Estimates, from a fitted model

Columns: ML-estimated thermal conductivity k [W/(m K)]; ML-estimated volume per atom V₀ [Å³]; ML-estimated highest phonon frequency [cm⁻¹]; ML-estimated enthalpy of formation [eV/atom]
Cu0.528Ag0.022Tl0.4InTe2 | 0.79, 31.6, 182, -0.35
Rb3NbS4 | 0.99, 32.2, 447, -1.40
ordered GeS0.75Se0.25 (R3m) | 1.16, 21.2, 300, -0.34
Ca2.88Fe0.0882V0.0018Mn0.03Al2Si3O12 | 6.8, 10.40, 991, -3.40
Ca3.36Sr0.64GdB3O10 | 1.94, 12.66, 1275, -3.29
Y2S7Pb2 | 0.90, 23.6, 383, -1.24
BaNCl7 | 0.85, 27.2, 820, -0.93
C2/m Rh3Bi2O2 | 8.0, 16.29, 477, -0.64